Task: estimate the ML-r2SCAN result for La2Y3Ge10Ru10 (Imm2).
Answer: reflectivity at the dip wavelength 42.2 %

Task: estimate the ML-r2SCAN result for Sr2Ca4Sc9ZnCu2 (Cm).
Answer: lowest bare plasma energy over all polarisations 1.03 eV

Q: What does ML-r2SCAN give for orthorhombic Ir4MnPt5 (Pmmm)?
A: The degree of spin polarization of the current is 4 %.

Q: What does ML-r2SCAN+rVV10 give for tetragonal ZnCoCu3Ag3 (P-4)?
A: The maximum on-site magnetic moment is 1.86 μB.